Calculated results with some random noise added

approximate HSE06 run on Si (elemental silicon), Nᵢ–Oᵢ pair finished: pair binding energy (Fermi level in the middle of the gap, energy cost of separating the pair) = 1.92 eV
approximate HSE06 run on HfZrO₄ (hafnium zirconate) (space group #7), Y_Hf–Y_Hf pair, chemically ordered alloy finished: pair binding energy (neutral defects, energy cost of separating the pair) = -0.08 eV
approximate HSE06 run on anatase titanium(IV) oxide, Al_Ti–Mg_Ti pair (remark: the host may rearrange around Al_Ti–Mg_Ti(+1); a lower state of Al_Ti–Mg_Ti(+1) may be missing; the host may rearrange around Al_Ti(+1); the host may rearrange around Mg_Ti(+2)) finished: pair binding energy (Fermi level at the host's own trapped hole's level, energy cost of separating the pair) = 1.03 eV
approximate HSE06 run on wurtzite ZnO (space group P63mc), Al on Zn's site next to S on O's site finished: pair binding energy (neutral defects, energy cost of separating the pair) = -0.64 eV
approximate HSE06 run on InGaZnO4 (space group P2/m), Mg on Zn's site next to Zn on Ga's site, an ordered alloy finished: pair binding energy ((Mg_Zn-Zn_Ga)⁻¹ formed from Mg_Zn⁰ + Zn_Ga⁻¹, energy cost of separating the pair) = 0.12 eV
approximate HSE06 run on monoclinic zirconium(IV) oxide (space group #14), La_Zr–N_O pair finished: pair binding energy (Fermi level in the middle of the gap, energy cost of separating the pair) = -0.25 eV
approximate HSE06 run on GaN (gallium mononitride), Ge_Ga–O_N pair finished: pair binding energy (Fermi level in the middle of the gap, energy cost of separating the pair) = -0.87 eV
approximate HSE06 run on α-Al2O3 (space group R-3c), Cl on O's site next to interstitial O finished: pair binding energy ((Cl_O-Oᵢ)⁺² formed from Cl_O⁺¹ + Oᵢ⁺¹, energy cost of separating the pair) = -0.28 eV
approximate HSE06 run on GaAs (gallium monoarsenide), Si_Ga–Sn_Ga pair finished: pair binding energy (Fermi level at the valence band maximum, energy cost of separating the pair) = 0 eV
approximate HSE06 run on AlN (aluminium nitride), Be_Al–C_N pair (remark: Be_Al–C_N(+4) may not be converged; C_N(+4) may not be converged) finished: pair binding energy ((Be_Al-C_N)⁺⁴ formed from Be_Al⁰ + C_N⁺⁴, energy cost of separating the pair) = 3.86 eV
approximate HSE06 run on CuAu-I ordered InGaAs2 (space group P-4m2), Te on As's site next to a vacancy of Ga, an ordered alloy (remark: v_Ga can rearrange into a lower defect) finished: pair binding energy (Fermi level at the valence band maximum, energy cost of separating the pair) = 0.5 eV
approximate HSE06 run on β-trisilicon tetranitride (space group #176), Ge_Si–Oᵢ pair finished: pair binding energy ((Ge_Si-Oᵢ)⁰ formed from Ge_Si⁰ + Oᵢ⁰, energy cost of separating the pair) = 0.28 eV